Estimates for ideal, clean interfaces

YMg(110) on a RuGe(110) substrate was studied in ML-r2SCAN+rVV10 (remark: this method failed a lab check: work of separation), where its W$_{sep}$ equals 2.91 J/m^2. Within ML-r2SCAN+rVV10, Au(111) on YB2(10−11) (aluminium diboride structure) (remark: this method has passed no lab check, and failed one on pairs that react) is found to have a W$_{sep}$ of 2.62 J/m^2. Within ML-r2SCAN+rVV10, P-6m2 WC(10-10) on Cmcm YSi(010) is found to have a W$_{sep}$ of 3 J/m^2. Within ML-r2SCAN+rVV10, ScPt$_3$(110) on a WSi$_2$(110) substrate is found to have a W$_{sep}$ of 4.63 J/m^2. Within ML-r2SCAN+rVV10, Ni$_2$Ge(100) on a FeCo(110) substrate is found to have a W$_{sep}$ of 3.5 J/m^2. CaMoO$_4$(001) on a hexagonal GaN(10$\bar{1}$0) substrate was studied in ML-r2SCAN+rVV10, where its W$_{sep}$ equals 0.93 J/m^2. CdSiAs$_2$(101) on a BaZnO$_2$(10$\bar{1}$2) substrate was studied in ML-r2SCAN+rVV10, where its W$_{sep}$ equals 1.25 J/m^2. Within ML-r2SCAN+rVV10, MnPt(101) on an YMg(111) substrate is found to have a W$_{sep}$ of 2.84 J/m^2. Within ML-r2SCAN+rVV10, Hf(0001) on a BeO(10$\bar{1}$0) substrate (remark: this method failed a lab check: work of separation) is found to have a W$_{sep}$ of 1.46 J/m^2. Mo(100) on an IrGe$_4$(0001) substrate was studied in ML-r2SCAN+rVV10, where its W$_{sep}$ equals 4.15 J/m^2. Pnnm Zr2Se(100) on Pnma CuSbS2(001) was studied in ML-r2SCAN+rVV10 (remark: this method failed a lab check: work of separation), where its W$_{sep}$ equals 1.82 J/m^2. Rh$_2$P(111) on a LuPd(100) substrate was studied in ML-r2SCAN+rVV10, where its W$_{sep}$ equals 3.9 J/m^2. Pt(100) on a TlBiS$_2$(01$\bar{1}$2) substrate was studied in ML-r2SCAN+rVV10 (remark: this method failed a lab check: work of separation), where its W$_{sep}$ equals 2.26 J/m^2. Within ML-r2SCAN+rVV10, CoSn(0001) on a PtTe(0001) substrate is found to have a W$_{sep}$ of 1.55 J/m^2. Within ML-r2SCAN+rVV10, Hf(0001) on a quartz-structured GeO$_2$(0001) substrate (remark: this method failed a lab check: a work of adhesion's change between two substrates) is found to have a W$_{sep}$ of 1.86 J/m^2. Within ML-r2SCAN+rVV10, Hf(10$\bar{1}$0) on a MoSi$_2$(001) substrate is found to have a W$_{sep}$ of 4.32 J/m^2.